ML-r²SCAN gives a single N ↔ O site swap in Hf8ON7 (#225) (charge: 0) an E_f (close antisite pair) of -0.18 eV. ML-r²SCAN+U predicts that Cu and Sb on each other's sites in Cu3Sb4O6F6 (I-43m) (charge: 0) has an E_f (close antisite pair) of 2.40 eV. ML-r²SCAN predicts that a single Li ↔ Se site swap in Li2CeSe3 (#12) (charge: 0) has an E_f (close antisite pair) of 2.56 eV. ML-r²SCAN predicts that a single Ta ↔ P site swap in Ta3Nb3PC (#31) (charge: 0) has an E_f (close antisite pair) of 2.12 eV. ML-r²SCAN predicts that a single Ba ↔ Hg site swap in BaHg8 (#12) (charge: 0) has an E_f (close antisite pair) of 1.08 eV. ML-r²SCAN predicts that a single Mg ↔ Ba site swap in BaSrMg2Be2Au2 (#111) (charge: 0) has an E_f (close antisite pair) of 1.21 eV. ML-r²SCAN gives Li and Tl on each other's sites in Li2TlF6 (P-31m) (charge: 0) an E_f (close antisite pair) of 1.25 eV. ML-r²SCAN predicts that Mn and Si on each other's sites in Ir2MnSi (Fm-3m) (charge: 0) has an E_f (close antisite pair) of 0.57 eV. ML-r²SCAN gives a single Fe ↔ Sn site swap in Fe3Sn (#225) (charge: 0) an E_f (close antisite pair) of 0.68 eV. ML-r²SCAN gives a single Ba ↔ Ta site swap in Ba2Ta2O7 (#227) (charge: 0) an E_f (close antisite pair) of 4.17 eV. ML-r²SCAN gives Ni and Ba on each other's sites in Ba2NiWO6 (Fm-3m) (charge: 0) an E_f (close antisite pair) of 5.30 eV. ML-r²SCAN gives a single Sc ↔ Co site swap in Sc20Co3Os25Rh2 (#129) (charge: 0) an E_f (close antisite pair) of 0.66 eV. ML-r²SCAN predicts that a single Sr ↔ W site swap in Sr2WO5 (#62) (charge: 0) has an E_f (close antisite pair) of 5.71 eV. ML-r²SCAN gives Ca and Zr on each other's sites in Zr3Ca (Pm-3n) (charge: 0) an E_f (close antisite pair) of 0.58 eV. ML-r²SCAN predicts that a single Sr ↔ V site swap in Sr2VN3 (#64) (charge: 0) has an E_f (close antisite pair) of 5.85 eV. ML-r²SCAN+rVV10 predicts that a single Ca ↔ Bi site swap in Ca2Bi3 (#52) (charge: 0) has an E_f (close antisite pair) of 1.65 eV.